Machine-learning estimates (not first-principles results).

Task: estimate the ML-r²SCAN result for MgHfZrAu (P4322).
Answer: 650 nm reflectance 58.3 %

Q: What does ML-r²SCAN give for HfNiRhCa (No. 47)?
A: The 650 nm reflectance is 51.3 %.

Q: What does ML-r²SCAN give for Ti7Bi3 (No. 12)?
A: The 650 nm reflectance is 53.5 %.

Q: What does ML-r²SCAN give for ZnNi11 (No. 191)?
A: The 650 nm reflectance is 68.7 %.